Estimated by a model fitted to DFT

4H-SiC (P63mc), Sc atom occupying a Si site beside N replacing a Si atom by ML-estimated HSE06 (remark: shallow levels aren't counted) → transition level above valence band (0/-1) 2.39 eV
m-HfO2, Mo on Hf's site next to a vacancy of O by ML-predicted HSE06 (remark: shallow levels aren't counted) → 0/-1 level, VBM-referenced 4.45 eV
wurtzite AlN, complex of Cd replacing an Al atom and a Se_N substitution by estimated HSE06 (remark: shallow levels aren't counted) → ε(+2/0) referenced to the valence band edge 0.84 eV
wurtzite GaN, complex of a germanium atom occupying a gallium site and a sodium atom at an interstitial site by ML-predicted HSE06 (remark: shallow levels aren't counted) → +2/0 ionization level above the VBM 3.14 eV
monoclinic ZrO2, nitrogen atom at an interstitial site beside a W_Zr substitution by estimated HSE06 (remark: shallow levels aren't counted) → +3/+1 level, VBM-referenced 1.94 eV
alpha-Al2O3, 1NN complex of an interstitial Fe atom with one Se atom in place of a host O atom by surrogate HSE06 (remark: shallow levels aren't counted) → +5/+4 level relative to the VBM 0.42 eV
α-quartz SiO2, complex of Fe at a site normally held by Si and N substituting for O at nearest-neighbour separation by ML-predicted HSE06 (remark: shallow levels aren't counted) → (-1/-2) level measured from the valence band maximum 5.55 eV
Hf0.5Zr0.5O2 in hafnia's polar orthorhombic form, with Hf and Zr in alternate (001) planes, first-neighbour pair formed by Y at a site normally held by Zr and the Na_Hf substitutional defect by surrogate HSE06 (remark: shallow levels aren't counted) → +2/+1 charge-state transition energy above the VBM 0.42 eV